Task: estimate the ML-r²SCAN+rVV10 with HSE06 band edges result for Os(0001) on LaAlO3(10−10) (rhombohedral perovskite structure).
Answer: electron barrier 2.25 eV

Task: estimate the ML-r²SCAN+rVV10 with HSE06 band edges result for Zn(0001) on HfSiO4(100) (zircon structure).
Answer: electron barrier 2.09 eV

Q: What does ML-r²SCAN+rVV10 with HSE06 band edges give for a RuAl(110)/Sc₂O₃(110) (bixbyite type) stack?
A: The electron barrier is 2.23 eV.

Task: estimate the ML-r²SCAN+rVV10 with HSE06 band edges result for Sb(0001) on SnO2-ended BaSnO3(001) (cubic perovskite structure).
Answer: electron barrier 0.13 eV

Q: What does ML-r²SCAN+rVV10 with HSE06 band edges give for a Pt(001)/LaGaO₃(120) (orthorhombic perovskite type) stack?
A: The electron barrier is 3.07 eV.

Task: estimate the ML-r²SCAN+rVV10 with HSE06 band edges result for a Co(0001)/BeAl₂O₄(101) (olivine type) stack.
Answer: electron barrier 4.60 eV

Task: estimate the ML-r²SCAN+rVV10 with HSE06 band edges result for Ga(010) on SrO(001) (rock salt structure).
Answer: electron barrier 2.30 eV

Task: estimate the ML-r²SCAN+rVV10 with HSE06 band edges result for an Au(001)/ScPO₄(100) (zircon type) stack.
Answer: electron barrier 2.48 eV

Task: estimate the ML-r²SCAN+rVV10 with HSE06 band edges result for a Rh(111)/Ga₂O₃(0001) (corundum structure) stack.
Answer: electron barrier 2.14 eV

Task: estimate the ML-r²SCAN+rVV10 with HSE06 band edges result for a Sb(0001)/Sb₂O₃(100) (valentinite type) stack.
Answer: electron barrier 1.55 eV

Q: What does ML-r²SCAN+rVV10 with HSE06 band edges give for a Cd(0001)/Zr-terminated CaZrO₃(010) (orthorhombic perovskite type) stack?
A: The electron barrier is 2.02 eV.

Task: estimate the ML-r²SCAN+rVV10 with HSE06 band edges result for a Rh(111)/Ga₂O₃(010) (β-gallia structure) stack.
Answer: electron barrier 1.39 eV

Task: estimate the ML-r²SCAN+rVV10 with HSE06 band edges result for an Ir(001)/Al₂SiO₅(001) (andalusite type) stack.
Answer: electron barrier 4.08 eV

Q: What does ML-r²SCAN+rVV10 with HSE06 band edges give for a Cd(0001)/BaO(110) (rock salt type) stack?
A: The electron barrier is 0.68 eV.

Task: estimate the ML-r²SCAN+rVV10 with HSE06 band edges result for Fe(110) on Ta2O5(111) (B-type pentoxide structure).
Answer: electron barrier 0.91 eV

Q: What does ML-r²SCAN+rVV10 with HSE06 band edges give for a Pb(001)/LaAlO₃(112̄0) (rhombohedral perovskite type) stack?
A: The electron barrier is 1.46 eV.

Task: estimate the ML-r²SCAN+rVV10 with HSE06 band edges result for a Ca(001)/YOF(0001) (rhombohedral oxyfluoride type) stack.
Answer: electron barrier 1.07 eV

Q: What does ML-r²SCAN+rVV10 with HSE06 band edges give for Au(001) on GaN(11−20) (wurtzite structure)?
A: The electron barrier is 1.46 eV.

Q: What does ML-r²SCAN+rVV10 with HSE06 band edges give for a Ga(010)/C(111) (diamond structure) stack?
A: The electron barrier is 3.90 eV.

Q: What does ML-r²SCAN+rVV10 with HSE06 band edges give for a Cu(111)/ZrO₂(100) (polar orthorhombic hafnia structure) stack?
A: The electron barrier is 1.38 eV.

Task: estimate the ML-r²SCAN+rVV10 with HSE06 band edges result for Tl(0001) on BeAl2O4(101) (olivine structure).
Answer: electron barrier 4.35 eV

Task: estimate the ML-r²SCAN+rVV10 with HSE06 band edges result for an Ir(111)/Nb₂O₅(111) (B-type pentoxide type) stack.
Answer: electron barrier 0.91 eV

Q: What does ML-r²SCAN+rVV10 with HSE06 band edges give for a NiAl(110)/Ga₂O₃(0001) (corundum structure) stack?
A: The electron barrier is 0.93 eV.

Q: What does ML-r²SCAN+rVV10 with HSE06 band edges give for Sb(0001) on BaSO4(100) (baryte structure)?
A: The electron barrier is 3.53 eV.